1. Y3PdH5 [Pmmm], (100) surface: ML-PBEsol work function 3.16 eV